InAlAs (In content 18.75%)/Ge (substrate: Si0.1875Ge0.8125(001)); ML-HSE06 + spin-orbit coupling (remark: this method failed a lab check); hole barrier from In0.1875Al0.8125As into Ge: -0.99 eV
Cu2S (P4_32_12), Mn on the Cu site (Mn_Cu); ML-r²SCAN with HSE06 band edges (remark: further charges may be stable); ε(0/1+) − Ev: 1.40 eV
a-Zr22.4Hf13.1O51.6N12.9; ML-r²SCAN with HSE06's shift (remark: a learned potential made the glass; this method failed a lab check); predicted Tauc band gap: 3.69 eV
amorphous Si₀.₅₉Ca₀.₂Y₀.₂₁O₀.₇₂₇N₀.₆₄₅; ML-r²SCAN+rVV10 (remark: a learned potential made the glass); E_form: -2.35 eV/atom